Machine-learning estimates, not calculations

Task: estimate the surrogate HSE06 result for In on the Zr sublattice next to a single B atom replacing Hf in Hf0.5Zr0.5O2 in hafnia's polar orthorhombic form, with Hf and Zr in alternate (001) planes.
Answer: binding energy (positive if they attract) (B_Hf(-3) + In_Zr(-1) → B_Hf–In_Zr(-4)) -0.08 eV